Estimates, from a fitted model

# ML-estimated energy gap [electron volts]; ML-estimated bulk modulus [GPa]; ML-estimated average volume per atom [Å³]; ML-estimated shear modulus [GPa]; ML-estimated static dielectric constant
AgLaMgS3: 2.7 62 21.6 31.1 16.6
ZrPd0.15Ir0.85Sb: 1.5 150 20.7 69 20.4
Rb3CdCl5: 5.3 16.1 31.8 8.3 6.0
RePb0.7V0.3ClO4: 2.4 25.1 16.81 14.4 12.8
LuMnO5V (P-1): 1.8 108 12.80 48.2 13.5
Ba0.95Sr0.05O: 4.2 75 21.1 36.0 49.1
Eu0.98Fe0.02H2 (Pnma): 1.8 39.1 14.01 26.4 12.1
K4CrAg2Au2Br15: 1.2 16.4 31.4 6.4 9.1